Machine-learning estimates for materials that may not exist (not calculations)

Task: estimate the ML-DFT (r2SCAN) result for TmMg<sub>2</sub>Si in Pnma (remark: 4f levels left out).
Answer: predicted band gap 0.00 eV

Q: What does ML-r2SCAN+U+rVV10 give for CeGe₄Mn₂O₁₂ in P4/nbm?
A: The bulk modulus is 132 GPa.

Q: What does ML-r2SCAN+rVV10 give for glassy Al<sub>0.52</sub>Hf<sub>0.2</sub>Lu<sub>0.18</sub>Si<sub>0.1</sub>O<sub>1.65</sub> (remark: a learned potential made the glass)?
A: The density is 5.77 g/cm³.

Q: What does ML-hybrid DFT (HSE06) give for Pb<sub>5</sub>Hf<sub>4</sub>ZrO<sub>15</sub> in R3m?
A: The predicted band gap is 4.06 eV.